Estimates from a network trained on simulations for possibly hypothetical materials (not simulated directly)

Crystal, Space group, System, Theory, Result
In8PtMg2, P4/mmm, -, ML-DFT-r2SCAN, ε″(633 nm) 21.5
YPr2Na3O6, C2/m, -, ML-r2SCAN+rVV10 shifted to the HSE06 gap, optical absorption edge at 1 μm⁻¹ (direct transitions only) 5.62 eV
Tl3Ag6Mo3Br8Cl16, P21, -, ML-r2SCAN+U, theoretical density 4.54 g cm⁻³
Rh2SiB, P-3m1, -, ML-DFT-r2SCAN, width of the photon-energy range with hyperbolic dispersion 0.001 eV
Ni7Mn3, C2/m, -, ML-DFT-r2SCAN, net magnetic moment μ 1.488 μ_B/atom
Au6IrInZr, P2, -, ML-DFT-r2SCAN, lowest plasmon energy 11.7 eV
Pb5La8Ge, I-4, -, ML-DFT-r2SCAN, bulk modulus under hydrostatic loading 46 GPa
CoSrAsO6, P312, -, ML-r2SCAN+U shifted to the HSE06 gap, refractive-index anisotropy at 589 nm 0.50
YCsF6, R-3, -, ML-r2SCAN + SOC, energy separation of the spin-split conduction bands 0.0 meV
SnZr2IrCr2Al3, Amm2, -, ML-DFT-r2SCAN, 650 nm reflectance 53.1 %
Ca2As2O7, P2_1/c, (101) surface plane, ML-DFT-r2SCAN, direction-averaged surface stress (tensile positive) 0.51 N/m
Au2NiLa4, C2/m, -, ML-DFT-r2SCAN, ρ × λ (worst axis) 26.4 ×10⁻¹⁶ Ω m²